{"formula": "Ta3O7Cl", "sg": "P-1", "case": "at T = 300 K", "xc": "ML-r2SCAN", "frequency below which heat is carried (50%) [cm-1]": 66}
{"formula": "Cd2Ag2Ba3P4", "sg": "P-3m1", "case": "at T = 300 K", "xc": "ML-r2SCAN+rVV10", "frequency below which heat is carried (90%) [cm-1]": 101}
{"formula": "Co3In2Sc", "sg": "P4/mmm", "xc": "ML-r2SCAN", "sunlight absorbed by an opaque piece [%]": 49}
{"formula": "SnIn4S7", "sg": "Pc", "xc": "ML-r2SCAN", "elastic constant (C66) [GPa]": 12}
{"formula": "Nd4Ba3O9", "sg": "P2_12_12", "xc": "ML-r2SCAN", "transverse sound speed [km/s]": 2.6}
{"formula": "Tl4Te2SO2F12", "sg": "C2/c", "xc": "ML-r2SCAN+rVV10", "cohesive energy [eV/atom]": 3.7}
{"formula": "Sr9Ce6Th2ZrN18", "sg": "P-1", "xc": "ML-r2SCAN shifted to the HSE06 gap", "birefringence at 589 nm": 0.3}
{"formula": "NiTh2C", "sg": "Cmcm", "xc": "ML-r2SCAN", "rms Fermi velocity [×10⁵ m/s]": 4.2}